Machine-learning estimates (not first-principles results)

We ran ML-r2SCAN on monoclinic AgZr₆P₂N₃O₉ (Cm) and found that its mean phonon frequency is 375 cm-1.
We ran ML-r²SCAN+U on triclinic Mg₂CrTeO₆ (P1) and found that its mean phonon frequency is 400 cm-1.
When monoclinic V₂Sb₄O₁₅ (C2/m) is calculated with ML-r2SCAN, the mean phonon frequency is 409 cm-1.
We ran ML-r2SCAN on orthorhombic SnSm₂O₄Te (Pbcm) and found that its mean phonon frequency is 272 cm-1.
When LiMn4(PO4)3 (Pnma) is calculated with ML-r2SCAN, the mean phonon frequency is 452 cm-1.
We ran ML-r2SCAN on cubic Al₂Zn₃Si₃O₁₂ (Ia3̄d) and found that its mean phonon frequency is 472 cm-1.
When C4H8N10O6 (P-1) is calculated with ML-r2SCAN, the mean phonon frequency is 981 cm-1.
We ran ML-r²SCAN+rVV10 on C6H14ClNO (Amm2) and found that its mean phonon frequency is 1122 cm-1.
We ran ML-r²SCAN+U on Cu2InCrO4 (P-3m1) and found that its mean phonon frequency is 342 cm-1.
We ran ML-r²SCAN+U on Ga2(SeO4)3 (R-3) and found that its mean phonon frequency is 420 cm-1.
When AlAg2BSbRhS7 (I-4) is calculated with ML-r2SCAN, the mean phonon frequency is 244 cm-1.
We ran ML-r²SCAN+rVV10 on CrTeO4 (C2/m) and found that its mean phonon frequency is 399 cm-1.
When tetragonal La₂LiGe₃ (I4mm) is calculated with ML-r2SCAN, the mean phonon frequency is 152 cm-1.
When orthorhombic RuSbS (Pmc2₁) is calculated with ML-r2SCAN, the mean phonon frequency is 228 cm-1.
When monoclinic Sr₂SiTe₂O₂ (P2₁/m) is calculated with ML-r²SCAN+rVV10, the mean phonon frequency is 240 cm-1.
When RbMn4Sb3 (P4/mmm) is calculated with ML-r²SCAN+rVV10, the mean phonon frequency is 126 cm-1.
When SrY2Si2O7F2 (P-1) is calculated with ML-r2SCAN, the mean phonon frequency is 406 cm-1.
We ran ML-r2SCAN on triclinic In₂MgSe₄ (P1̄) and found that its mean phonon frequency is 144 cm-1.
We ran ML-r2SCAN on rhombohedral Ca₁₂Sr₈S₅N₁₀ (R3) and found that its mean phonon frequency is 225 cm-1.
When P2O2(SO4) (P21212) is calculated with ML-r²SCAN+rVV10, the mean phonon frequency is 551 cm-1.
We ran ML-r²SCAN+rVV10 on triclinic TbNaP₂S₆ (P1̄) and found that its mean phonon frequency is 253 cm-1.
When trigonal GaGeTe₃ (P3̄1m) is calculated with ML-r²SCAN+rVV10, the mean phonon frequency is 118 cm-1.
When orthorhombic MoMgN₂ (F222) is calculated with ML-r2SCAN, the mean phonon frequency is 440 cm-1.
We ran ML-r2SCAN on rhombohedral GaZn₂LiSe₄ (R3m) and found that its mean phonon frequency is 170 cm-1.